Surrogate-model predictions

- corundum (Al2O3), arsenic–carbon complex (As_{Al}–C_{Al}): estimated HSE06 binding energy (positive if they attract) (As_Al(-2) + C_Al(-1) → As_Al–C_Al(-3)) 2.35 eV
- zinc blende ZnS, Br_{i} diffusion, q=+1: surrogate r2SCAN migration barrier 0.61 eV
- monoclinic indium gallium zinc oxide (InGaZnO4) (space group #10), strontium–vacancy complex (Sr_{Ga}–V_{O}), an ordered alloy: ML-predicted HSE06 binding energy (positive if they attract) (between neutral defects) 2.74 eV
- cuprite Cu2O, Ge_{i} diffusion, q=+2: ML-predicted r2SCAN migration barrier 0.56 eV